Formula; Space group; Case; Method; Remark; Result
ScSn2; P6222; (10-11) surface; ML-r2SCAN; -; surface energy per unit area 0.83 J/m^2
orthorhombic Ru5Si3 (100)/hexagonal InN (11-20); -; -; ML-r2SCAN+rVV10; this method failed a lab check; work of separation 2.96 J/m^2